Sc$_3$GaPt$_2$Au$_6$(110) surface (space group P4/mmm) | ML-RPBE | adsorption energy of CO calculated with the RPBE functional: -0.8 eV
LiSr2O3 (space group Pmmn) | ML-DFT (r2SCAN) | bulk modulus: 77 GPa